# Surrogate-model predictions for possibly hypothetical materials (not first-principles results)

a-(Ga2O3)0.25(ZnO)0.473(In2O3)0.101(SnO2)0.176 by ML-r2SCAN+rVV10 (remark: a learned potential made the glass) => formation energy per atom (E_form) -1.8 eV per atom
a-(SnO2)0.725(Al2O3)0.17(ZnO)0.105 by ML-r2SCAN+rVV10 (remark: a learned potential made the glass) => Young modulus 138 GPa
R-3m B6O(0001) on P-3m1 La2O2S(0001) by ML-r2SCAN+rVV10 with HSE06 band edges => valence band offset (B6O relative to La2O2S) 0.3 eV
R-3m CdCN2(01-12) on Fd-3m ZnGa2O4(111), fit 2 by ML-r2SCAN+rVV10 with HSE06 band edges => valence band offset (CdCN2 relative to ZnGa2O4) 1.0 eV
monoclinic Ga2Si4Te7O2 in C2/m, Ga and Te on each other's sites, charge: 0 by ML-r2SCAN+rVV10 => swap energy ΔE_swap for two nearby atoms 3.1 eV
a-Si45Sb24S31 (at.%) by an ML model of a learned potential => dens. 3.4 g/cm³
Pm-3m HfIr3 (110)/P2_1/c Ba3P14 (011) by ML-r2SCAN+rVV10 with HSE06 band edges (remark: this method failed a lab check) => n-type SBH 1.1 eV
cubic Sr3SbBr3 in I4_132 by ML-r2SCAN+rVV10 => modulus of rigidity (G) 12 GPa
tetragonal Pd14MnNb(110) slab in P4/mmm by ML-r2SCAN => specific surface energy 1.8 J m⁻²
La2MgZn6 in P-3m1 by ML-r2SCAN => heat of formation -0.3 eV per atom
tetragonal Si4Ag4Hg2BiSe10S4(111) slab in P4_2/nnm by ML-r2SCAN => r²SCAN ΔE_ads(S) 0.0 eV
hexagonal GaN in P6_3mc, H_i defect, under the most favorable growth conditions for the defect by ML-r2SCAN with HSE06 band edges (remark: further charges may be stable) => formation energy with the Fermi level at midgap 2.0 eV
monoclinic Bi3Gd2As3O15 in Pm by ML-r2SCAN => heat of formation -2.0 eV per atom
trigonal PdScB in P-3m1 by ML-r2SCAN => heat of formation -0.7 eV per atom
a-As10Se4S86 (at.%) by ML-r2SCAN (remark: a learned potential made the glass) => low-frequency dielectric constant 5.3
bilayer ZrCl3 (space group 151) by ML-r2SCAN+rVV10 (remark: this method failed a lab check) => work of separation 0.19 J m⁻²
orthorhombic CoNiAg2F7(100) slab in Imma, from the bulk band edges by ML-r2SCAN+U => IP 6.7 eV
a-(B2O3)0.427(HfO2)0.26(ZnO)0.214(Al2O3)0.099 by ML-r2SCAN with HSE06's shift (remark: a learned potential made the glass; this method failed a lab check) => predicted optical band gap (Tauc) 6.1 eV
KLi2P in Pmmn by ML-r2SCAN+rVV10 => predicted energy gap 1.4 eV
a-Si0.65Al0.25Sr0.1O1.52N0.17 by an ML model of a learned potential => dens. 2.7 g/cm³
monoclinic PaLiSeS2 in P2_1/m by ML-r2SCAN+rVV10 => predicted energy gap 1.3 eV
Sn-terminated SrSnO3 (010) with a Cr (110) overlayer by ML-r2SCAN+rVV10 with HSE06 band edges => n-type SBH 0.2 eV
orthorhombic Ru2Ca3O7 in Ccce by ML-r2SCAN (remark: without LO-TO splitting) => ω_max(Γ) 681 cm⁻¹
a-Ti0.68Zr0.32O1.63N0.24 by ML-r2SCAN (remark: a learned potential made the glass) => low-frequency dielectric constant 30
cubic Ga2Ni6La3 in Im-3m, La and Ni on each other's sites, charge: 0 by ML-r2SCAN => swap energy ΔE_swap for two nearby atoms 2.6 eV
monoclinic Mg2C3 in C2/m, V_C defect, under the most favorable growth conditions for the defect by ML-r2SCAN with HSE06 band edges (remark: further charges may be stable) => formation energy with the Fermi level at midgap 1.8 eV
hexagonal AlB in P6_3/mmc by ML-r2SCAN => modulus of rigidity (G) 86 GPa
a-(Al2O3)0.77(SiO2)0.142(MgO)0.088 by ML-r2SCAN+rVV10 (remark: a learned potential made the glass) => Young modulus 151 GPa
hexagonal HgS in P6_3mc, La_Hg defect by ML-DD-RSH-CAM (remark: further charges may be stable) => (0/+) level relative to the valence band maximum 0.7 eV
cubic MgO2H2 in Fd-3m by ML-HSE06 => predicted energy gap 6.0 eV
a-(B2O3)0.515(PbO)0.485 by ML-r2SCAN with HSE06's shift (remark: a learned potential made the glass; this method failed a lab check) => predicted optical band gap (Tauc) 4.3 eV
amorphous Hf0.7Al0.3O1.85 on 4H-SiC by ML-r2SCAN with hybrid band edges (remark: a learned potential made the glass; this method failed a lab check) => conduction-edge offset (Hf0.7Al0.3O1.85 relative to 4H-SiC) 1.0 eV